README: all listed values are machine-learned estimates of what the stated method would give and should not be cited as calculations or measurements. Some random noise has been added.

ML-predicted HSE predicts the pairing energy (neutral pair from neutral constituents, isolated defects minus complex) for Cl at the Te position neighboring F at the Te position in zinc blende CdTe (F-43m, No. 216) to be 0.4 eV.
When Al0.8Y0.2O1.5 on Ge(100) with the H_i defect at the interface (remark: an idealized interface; a learned potential made the glass) is treated with ML-predicted r²SCAN, the interface segregation energy (referenced to the dopant inside the semiconductor, negative if the best interface site attracts it) is about -1.3 eV.
ML-predicted HSE puts the binding energy of the complex for neutral defects (energy cost of separating the pair) for F on Ge's site next to S on Si's site in zinc-blende SiGe (F-43m, an ordered alloy) at 2.30 eV.
In the case of platinum at an interstitial site at the interface between Ga2O3 and Si3Ge(001) (remark: an idealized interface; a learned potential made the glass), the minimum segregation energy (interface minus semiconductor interior, at the most favourable site) from ML-predicted r²SCAN is -0.8 eV.
Modelling As on Si's site next to interstitial Cl in diamond cubic Si (Fd-3m) with ML-predicted HSE, one finds that the binding energy (positive if they attract) (between neutral defects) is 0.9 eV.
For a dopant-vacancy complex of composition S2Se2V in diamond-cubic Ge (Fd-3m), we find the ML-predicted HSE total complex binding energy (summed formation energies of the neutral constituents minus that of the neutral cluster) to be 8.37 eV.
ML-predicted r²SCAN | nitrogen substituting for Ge at the plane of contact between LaCu2 (relaxed from COD 1524225) and Ge(110) (remark: an idealized interface) | dopant segregation energy (best interface site relative to the semiconductor interior, negative if the interface is preferred) | -1.8 eV
The binding energy (positive if they attract) (between neutral defects) that ML-predicted HSE assigns to a Ru-on-Be substitution neighboring a Hf-on-Be substitution in wurtzite beryllium monoxide is 1.09 eV.
Applied to a Nb-for-Ge substitution complexed with a Mn-for-Si substitution in zinc-blende SiGe (an ordered alloy), ML-predicted HSE gives the pairing energy (> 0 is attractive) for neutral pair from neutral constituents as about 2.5 eV.
The ML-predicted HSE prediction for the binding energy Eb for neutral defects (> 0 is attractive) of C on P's site next to interstitial Ni in zinc-blende InP (F-43m) is 0.7 eV.
In the case of the Cd–Cd complex (Cd$_{\mathrm{Si}}$–Cd$_{\mathrm{Si}}$) in beta-Si$_3$N$_4$, the association energy for neutral defects (energy cost of separating the pair) from ML-predicted HSE is 0.29 eV.
Note that the ML-predicted r²SCAN+rVV10 work of separation (relaxed, with the impurity staying on whichever surface gives the lower energy) for a layer of Os(0001) on a substrate of CaF2(111) (fluorite type) with chlorine at 7.9 atoms per nm² sandwiched between them (remark: this method failed a lab check: a work of adhesion's change between two substrates) is 0.4 J m-2.
The ML-predicted HSE functional places the binding energy of the added interstitial for diamond-cubic Ge containing a single niobium interstitial attached to the Be3V complex (remark: all defects neutral) at 1.6 eV.
Based on ML-predicted r²SCAN, the best-site segregation energy for arsenic on a host lattice site at the buried interface of NiAs2-covered Si(100) (remark: an idealized interface) is estimated at -1.1 eV.
Based on ML-predicted r²SCAN, the bulk-to-interface segregation energy for Gd3Si5 on Ge(110) with an extra boron atom between lattice sites at the interface (remark: an idealized interface) is estimated at -3.5 eV.
